compound, space group, method, density of states at the Fermi level with spin-orbit coupling [per eV per atom]
Nb3TiHf3Li2Se4S2, Pmc21, ML-r2SCAN, 0.294